| Formula | Symmetry | Case | Theory | Result |
|---|---|---|---|---|
| ScK₂Br₈ | C2/m, No. 12 | - | ML-r²SCAN | average electron effective mass 3.5 m_0 |
| La₄Ra₃O₉ (0001) | R32, No. 155 | from the bulk band edges | ML-HSE | E_vac − E_VBM 2.65 eV |